Approximate values from a learned model for known or invented materials (not calculations).

[ML-r2SCAN+rVV10] Sr3Fe2B4S2Cl2O9 in Cmc21: predicted bandgap = 1.31 eV